We used a machine-learned model to estimate what the named method would give for every value below; these are not calculations or measurements. Some random noise has been added.

If you need the segregation energy (best interface site versus semiconductor bulk, negative values favour pile-up) for a single Ga atom replacing Si at the buried interface of YNi (relaxed from COD 2106095)-covered Si(001) (remark: an idealized interface), ML-estimated r2SCAN gives about -1.1 eV.
The ML-estimated r2SCAN interface segregation energy for a single Sb atom replacing Si located at the SiGe3(001)/amorphous Y0.8Ta0.2O1.7 boundary (remark: an idealized interface; a learned potential made the glass) is -1.04 eV.
The interface segregation energy that ML-estimated r2SCAN assigns to substitutional Ga on the Si site at the buried interface of Mo3P-covered Si(111) (remark: an idealized interface) is -0.6 eV.
Turning to Te on the Si sublattice at the buried interface of amorphous Sc0.8Y0.2O1.5-covered Si(001) (remark: an idealized interface; a learned potential made the glass), the ML-estimated r2SCAN segregation energy per dopant atom amounts to about -0.5 eV.
With exchange and correlation described by ML-estimated r2SCAN, the solute segregation energy (energy with the dopant at its preferred interface site less that with it in the semiconductor) for one As atom in place of a host Si atom at the interface that Si(111) forms with Ir2Si (remark: an idealized interface) is about -1.4 eV.
We consider the GdSi/Si(110) heterointerface hosting an interstitial Mo atom (remark: an idealized interface), for which the ML-estimated r2SCAN segregation energy (dopant energy at the best interface site minus that inside the semiconductor) is -2.6 eV.
The ML-estimated r2SCAN value of the segregation energy for an extra W atom between lattice sites at the plane of contact between Ag (fcc) and Ge(001) (remark: an idealized interface) is -1.74 eV.
Applied to the Y/Si(110) interface with Zn at an interstitial site (remark: an idealized interface), ML-estimated r2SCAN gives the interface segregation energy (referenced to the dopant inside the semiconductor, negative if the best interface site attracts it) as -2.92 eV.
Method: ML-estimated r2SCAN; property: interfacial segregation energy (energy at the preferred interface site, taking the semiconductor interior as zero); structure: an extra Zn atom between lattice sites located at the Si(110)/Zr3Au boundary (remark: an idealized interface); value: -2.18 eV.
If you need the bulk-to-interface segregation energy for the Bi/Si(001) heterointerface hosting Hf at an interstitial site (remark: an idealized interface), ML-estimated r2SCAN gives -1.3 eV.
Question: For a substitutional Be atom at the interface between Sr and Si(111) (remark: an idealized interface), what is the interface segregation energy in ML-estimated r2SCAN? Answer: -1.43 eV.
The ML-estimated r2SCAN data give the interface segregation energy for Ga occupying one Si site in the interfacial region of Ca/Si(111) (remark: an idealized interface) as about -0.88 eV.
The ML-estimated r2SCAN result for the bulk-to-interface transfer energy (dopant energy at the best interface site minus that in the semiconductor) of the Na interstitial at the plane of contact between Lu and Si(001) (remark: an idealized interface) is -1.5 eV.
The value we adopt for the ML-estimated r2SCAN interface segregation energy (lowest-energy interface site minus semiconductor bulk site) of the W interstitial at the junction of CaSi and Ge(001) (remark: an idealized interface) is about -2.2 eV.
